AgLaH2BrCl3 (R-3m) by ML-r2SCAN+rVV10 → E_ZPE 66.5 meV/atom
Ga3BTe2S4 (C2/m) by ML-r2SCAN+rVV10 → E_ZPE 44.2 meV/atom
In2TeSe (P-6m2) by ML-r2SCAN+rVV10 → E_ZPE 21.9 meV/atom
Cr3CsO8 (C2/m) by ML-r2SCAN+U → E_ZPE 75 meV/atom
Sn2Cu4Ba2Sb4Te3Se11 (P-1) by ML-r2SCAN+rVV10 → E_ZPE 20.9 meV/atom
ZnI2 (Pa-3) by ML-r2SCAN+U → E_ZPE 16.7 meV/atom
CdMgGe2O6 (C2/c) by ML-r2SCAN → E_ZPE 72.0 meV/atom
Sr2GdB2O6F (P21/m) by ML-r2SCAN → E_ZPE 81 meV/atom
Al8SbP7 (F-43m) by ML-r2SCAN → E_ZPE 53.9 meV/atom
SnMn2TiO8 (P21) by ML-r2SCAN → E_ZPE 76 meV/atom
Ga2MgAt8 (C2/m) by ML-r2SCAN+rVV10 → E_ZPE 16.4 meV/atom
Sr2GdGa2O6Cl (P21/m) by ML-r2SCAN → E_ZPE 54.4 meV/atom